Ca3Ga2P4 [C2/c], Ga on P's site, in the growth that favours it most / ML-r²SCAN with HSE06 band edges (remark: further charges may be stable) / formation energy with Fermi level in mid gap 1.80 eV
BeSiP2 [C222, No. 21], lithium at the beryllium position (Li_Be), at the chemical potential limit most favorable to the defect / ML-r²SCAN with HSE06 band edges (remark: further charges may be stable) / formation energy with Fermi level in mid gap 1.07 eV
La2HgZnTe5 [Cmc21], Hg vacancy, in the growth that favours it most / ML-r²SCAN+rVV10 with HSE06 band edges (remark: further charges may be stable) / formation energy with Fermi level in mid gap 0.71 eV
Sr2ZrSnO6 [R-3, No. 148], interstitial phosphorus (P_i) / an ML model of the study of a defect (r²SCAN, against HSE06's band edges) (remark: further charges may be stable) / defect's formation energy in mid-gap, under the growth that favours it 4.97 eV
CuPt2S4 [P2/m, No. 10], nitrogen at the sulfur position (N_S), at the chemical potential limit most favorable to the defect / ML-r²SCAN with HSE06 band edges (remark: further charges may be stable) / formation energy with Fermi level in mid gap 3.65 eV
Si15As11 [P2/m, No. 10], oxygen at the arsenic position (O_As), at the chemical potential limit most favorable to the defect / ML-r²SCAN+rVV10 with HSE06 band edges (remark: further charges may be stable) / formation energy with Fermi level in mid gap 2.63 eV
ScIn3S6 [I4_1/amd, No. 141], indium on the sulfur site (In_S), at the chemical potential limit most favorable to the defect / ML-r²SCAN with HSE06 band edges (remark: further charges may be stable) / formation energy with Fermi level in mid gap 0.27 eV
WSeO [P-6m2], Nb on W's site, in the growth that favours it most / ML-r²SCAN+rVV10 with HSE06 band edges (remark: further charges may be stable) / formation energy with Fermi level in mid gap -0.21 eV
La3Cu3Sb4 [I-43d], Cu vacancy, in the growth that favours it most / ML-r²SCAN with HSE06 band edges (remark: further charges may be stable) / formation energy with Fermi level in mid gap 0.13 eV
Sr2DyNbO6 [P2_1/c, No. 14], sodium at the strontium position (Na_Sr), at the chemical potential limit most favorable to the defect / ML-r²SCAN with HSE06 band edges (remark: further charges may be stable) / formation energy with Fermi level in mid gap 0.22 eV
TeO2 [P4_12_12, No. 92], antimony at the tellurium position (Sb_Te) / an ML model of the study of a defect (r²SCAN, against HSE06's band edges, with one trapped carrier's self-interaction removed) (remark: further charges may be stable) / defect's formation energy in mid-gap, under the growth that favours it 0.44 eV
K2SiSe3 [P4_2/nmc, No. 137], niobium at the silicon position (Nb_Si), at the chemical potential limit most favorable to the defect / ML-r²SCAN+rVV10 with HSE06 band edges (remark: further charges may be stable) / formation energy with Fermi level in mid gap 1.15 eV
In3AlAs4 [P-43m], Te on In's site, in the growth that favours it most / ML-r²SCAN+rVV10 with HSE06 band edges (remark: further charges may be stable) / formation energy with Fermi level in mid gap 1.38 eV
Pr6N3S4Br [Pnma], Pr vacancy, in the growth that favours it most / ML-r²SCAN with HSE06 band edges (remark: further charges may be stable) / formation energy with Fermi level in mid gap 4.07 eV
LaTb6Sb9PtAu6 [F-43m, No. 216], germanium at the antimony position (Ge_Sb), at the chemical potential limit most favorable to the defect / ML-r²SCAN with HSE06 band edges (remark: further charges may be stable) / formation energy with Fermi level in mid gap 0.53 eV
BaSrMgAsP [Cmc2_1, No. 36], phosphorus vacancy (V_P), at the chemical potential limit most favorable to the defect / ML-r²SCAN with HSE06 band edges (remark: further charges may be stable) / formation energy with Fermi level in mid gap 0.53 eV
ordered Mg0.125Zn0.875O [Cm, No. 8], interstitial hydrogen (H_i) / an ML model of the study of a defect (r²SCAN, against HSE06's band edges) (remark: further charges may be stable) / defect's formation energy in mid-gap, under the growth that favours it 0.56 eV
Hf2O2SeS [P2_1, No. 4], nitrogen at the oxygen position (N_O) / an ML model of the study of a defect (r²SCAN, against HSE06's band edges) (remark: further charges may be stable) / defect's formation energy in mid-gap, under the growth that favours it 0.36 eV
inverse spinel MgGa2O4 [P4_122, No. 91], magnesium vacancy (V_Mg), at the chemical potential limit most favorable to the defect / ML-r²SCAN with HSE06 band edges (remark: further charges may be stable) / formation energy with Fermi level in mid gap 3.34 eV
CdBeTe2 [Pna2_1, No. 33], aluminum at the cadmium position (Al_Cd), at the chemical potential limit most favorable to the defect / ML-r²SCAN+rVV10 with HSE06 band edges (remark: further charges may be stable) / formation energy with Fermi level in mid gap 0.61 eV
PbO [Pbcm, No. 57], strontium at the lead position (Sr_Pb), at the chemical potential limit most favorable to the defect / ML-r²SCAN+rVV10 with HSE06 band edges (remark: further charges may be stable) / formation energy with Fermi level in mid gap 0.65 eV
CuGaOS [P2_1/c, No. 14], interstitial lithium (Li_i) / an ML model of the study of a defect (r²SCAN, against HSE06's band edges) (remark: further charges may be stable) / defect's formation energy in mid-gap, under the growth that favours it 1.37 eV
BeZnSi2As4 [I-4, No. 82], indium at the silicon position (In_Si) / an ML model of the study of a defect (r²SCAN, against HSE06's band edges) (remark: further charges may be stable) / defect's formation energy in mid-gap, under the growth that favours it 0.07 eV
Ba3Ta6Si4O26 [P-62m, No. 189], tungsten at the tantalum position (W_Ta), at the chemical potential limit most favorable to the defect / ML-r²SCAN with HSE06 band edges (remark: further charges may be stable) / formation energy with Fermi level in mid gap -0.68 eV